Machine-learning estimates, not calculations

Compound & Functional & Remark & Work of interfacial separation [J m-2] \\
\hline
NbSb2(10-1)/SiO2(100) [I-42d] interface & estimated r2SCAN+rVV10 & this method failed a lab check: work of separation & 1.38 \\